# Learned estimates of DFT results for possibly hypothetical materials (not simulated directly)

## β-(Al0.625Ga0.375)2O3/β-Al1.5In0.25Ga0.25O3 heterostructure, coherently strained to (001)-oriented β-Ga2O3
an ML model of a dielectric-dependent hybrid + SOC results
remark: this method failed a lab check
conduction band offset of β-Al1.5In0.25Ga0.25O3 with respect to β-Al1.25Ga0.75O3: -0.22 eV

## K0.5Ag0.5TaO3/K0.5Ag0.5Nb0.75Sb0.25O3 on SrTiO3(001)
an ML model of a dielectric-dependent hybrid + SOC results
remark: this method failed a lab check
conduction band offset of K0.5Ag0.5Nb0.75Sb0.25O3 with respect to K0.5Ag0.5TaO3: -0.66 eV

## La0.5Y0.5ScO3/KTaO3 on PbSn0.5Ti0.5O3(001)
an ML model of a dielectric-dependent hybrid + SOC results
remark: this method failed a lab check
conduction band offset of KTaO3 with respect to La0.5Y0.5ScO3: -2.60 eV

## β-Al0.5In0.25Ga1.25O3/β-(Al0.75In0.25)2O3 heterostructure, coherently strained to (001)-oriented β-Ga2O3
an ML model of a dielectric-dependent hybrid + SOC results
remark: this method failed a lab check
conduction band offset of β-Al1.5In0.5O3 with respect to β-Al0.5In0.25Ga1.25O3: 0.60 eV

## β-(Al0.75In0.25)2O3/β-(Al0.25Ga0.75)2O3 heterostructure, coherently strained to (010)-oriented β-In0.25Ga1.75O3
an ML model of a dielectric-dependent hybrid + SOC results
remark: this method failed a lab check
conduction band offset of β-Al0.5Ga1.5O3 with respect to β-Al1.5In0.5O3: -0.39 eV

## NaSbO3/SrHf0.25Ti0.75O3 on LaAlO3(001)
an ML model of a dielectric-dependent hybrid + SOC results
remark: this method failed a lab check
conduction band offset of SrHf0.25Ti0.75O3 with respect to NaSbO3: 0.90 eV

## PbZr0.5Ti0.5O3/BiScO3 heterostructure, coherently strained to (001)-oriented SrTiO3
an ML model of a dielectric-dependent hybrid + SOC results
remark: this method failed a lab check
conduction band offset of BiScO3 with respect to PbZr0.5Ti0.5O3: 0.40 eV

## Ca0.5Pb0.5HfO3/KNbO3 heterostructure, coherently strained to (001)-oriented Ca0.5Pb0.5HfO3
an ML model of a dielectric-dependent hybrid + SOC results
remark: this method failed a lab check
conduction band offset of KNbO3 with respect to Ca0.5Pb0.5HfO3: -2.41 eV

## LaScO3/Sr0.5Pb0.5Hf0.5Ti0.5O3 heterostructure, coherently strained to (001)-oriented SrTiO3
an ML model of a dielectric-dependent hybrid + SOC results
remark: this method failed a lab check
conduction band offset of Sr0.5Pb0.5Hf0.5Ti0.5O3 with respect to LaScO3: -2.02 eV

## CaSn0.5Ti0.5O3/Ba0.5Pb0.5TiO3 heterostructure, coherently strained to (001)-oriented BiAl0.75Sc0.25O3
an ML model of a dielectric-dependent hybrid + SOC results
remark: this method failed a lab check
conduction band offset of Ba0.5Pb0.5TiO3 with respect to CaSn0.5Ti0.5O3: -1.35 eV

## LaGaO3/SrSnO3 on LaAl0.5Ga0.5O3(001)
an ML model of a dielectric-dependent hybrid + SOC results
remark: this method failed a lab check
conduction band offset of SrSnO3 with respect to LaGaO3: -1.63 eV

## PbTiO3/Ba0.5Pb0.5TiO3 on NaSbO3(001)
an ML model of a dielectric-dependent hybrid + SOC results
remark: this method failed a lab check
conduction band offset of Ba0.5Pb0.5TiO3 with respect to PbTiO3: -0.09 eV

## BaSnO3/LaSc0.25In0.75O3 heterostructure, coherently strained to (001)-oriented SrHfO3
an ML model of a dielectric-dependent hybrid + SOC results
remark: this method failed a lab check
conduction band offset of LaSc0.25In0.75O3 with respect to BaSnO3: 2.89 eV

## β-Al0.75In0.5Ga0.75O3/β-(In0.125Ga0.875)2O3 heterostructure, coherently strained to (001)-oriented β-Al0.75Ga1.25O3
an ML model of a dielectric-dependent hybrid + SOC results
remark: this method failed a lab check
conduction band offset of β-In0.25Ga1.75O3 with respect to β-Al0.75In0.5Ga0.75O3: -0.17 eV

## PbSnO3/KNbO3 heterostructure, coherently strained to (001)-oriented Ba0.5Pb0.5TiO3
an ML model of a dielectric-dependent hybrid + SOC results
remark: this method failed a lab check
conduction band offset of KNbO3 with respect to PbSnO3: -0.70 eV

## PbSnO3/KTaO3 on Sr0.5Ca0.5Zr0.25Ti0.75O3(001)
an ML model of a dielectric-dependent hybrid + SOC results
remark: this method failed a lab check
conduction band offset of KTaO3 with respect to PbSnO3: -0.07 eV